Output of a DFT surrogate for possibly hypothetical materials (not simulated directly):

Q: What does ML-r²SCAN give for Tm₂Ir₃ZnGa₄ (P-4m2)?
A: The interband part of Im ε(ω) at a photon energy of 5 eV is 6.81.

Q: What does ML-r2SCAN shifted to the HSE06 gap give for K₂ScBr₅ (R3m)?
A: The estimated absorption edge offset above E_g is 0.116 eV.

Q: What does ML-r²SCAN give for InGaSn₅ (P4/mmm)?
A: The spectral width of the hyperbolic regime is 0.000 eV.

Q: What does ML-r2SCAN+rVV10 give for the rock salt-structured HfN(001)–In(101) interface (remark: this method failed a lab check)?
A: The work of adhesion (capped at twice the metal surface energy) is 1.02 J/m^2.

Task: estimate the ML-r²SCAN result for Gd₃AlO₆ (Cmc2₁) (calculated at 300 K).
Answer: median v_g of heat-carrying phonons 2.78 km s⁻¹

Q: What does ML-r²SCAN give for BiInO₄ (R-3) (calculated at 300 K)?
A: The frequency ω at which the normalized cumulative κ_L reaches 90% is 121 cm-1.

Q: What does ML-r²SCAN give for Mg₃RuGa₃Ge₂ (P-62m)?
A: The elastic constant C44 is 33.9 GPa.

Q: What does ML-DD-r2SCANH with spin-orbit coupling give for Cd₂TiS₄ (P-42m)?
A: The excess of the smallest direct bandgap over the fundamental bandgap at the DD-r2SCANH level is 0.259 eV.